Q: What does ML-DFT (r2SCAN) give for the (2̄12) face of Hf₄Nb₃N₈ [P1̄]?
A: The surface formation energy is 1.53 J m⁻².

Task: estimate the ML-DFT (r2SCAN) result for the (01-18) surface of Ag3TeF [R3].
Answer: surface formation energy 0.27 J m⁻²

Task: estimate the ML-r2SCAN+rVV10 result for the (110) face of Ca₂ZnAs₂ [I4̄2d].
Answer: surface formation energy 0.93 J m⁻²

Q: What does ML-DFT (r2SCAN) give for the (110) face of Pt₆Ga₂B [Fm3̄m]?
A: The surface formation energy is 1.23 J m⁻².

Q: What does ML-DFT (r2SCAN) give for the (211) surface of Zr6GeSb [Pm-3]?
A: The surface formation energy is 1.53 J m⁻².

Q: What does ML-r2SCAN+rVV10 give for the (100) face of Ni₅Zn₂B₂ [Cmce]?
A: The surface formation energy is 2.14 J m⁻².

Q: What does ML-DFT (r2SCAN) give for the (103) surface of MgHg4Cd3 [I4/mmm]?
A: The surface formation energy is 0.42 J m⁻².

Task: estimate the ML-DFT (r2SCAN) result for the (100) face of CuVPtS₄ [I4̄].
Answer: surface formation energy 0.38 J m⁻²

Task: estimate the ML-DFT (r2SCAN) result for the (0001) surface of Ba4SrSn5O15 [R-3m].
Answer: surface formation energy 1.33 J m⁻²

Q: What does ML-DFT (r2SCAN) give for the (211) face of YIn₃Ga₂ [Pnma]?
A: The surface formation energy is 0.65 J m⁻².

Task: estimate the ML-r2SCAN+U result for the (120) face of Rb₂Na₃InO₄ [Pnnm].
Answer: surface formation energy 0.60 J m⁻²

Task: estimate the ML-DFT (r2SCAN) result for the (100) face of In₂V₂O₇ [Fd3̄m].
Answer: surface formation energy 1.01 J m⁻²